At the ML-r²SCAN on a learned potential's paths level, interstitial Si (Si_i) diffusion in yttrium cobalt silicide Y2CoSi3 (space group P6_3/mmc, no. 194) (path: the easiest) shows a migration barrier of 1.1 eV.
At the ML-r²SCAN+rVV10 level, a neutral Br-site vacancy (V_Br) in rubidium lithium gallium bromide RbLiGa2Br8 (space group R-3, no. 148) (μ_Br at the Br-rich limit) shows a formation energy of 2.5 eV.
At the ML-r²SCAN+rVV10 level, a-Ag17As15Sb21Se47 (at.%) (remark: a learned potential made the glass) shows a density of 5.7 g/cm³.
According to ML-r2SCAN, LaY6Sc3Si8 (space group P-4m2) has a plasma frequency of 1.8 eV.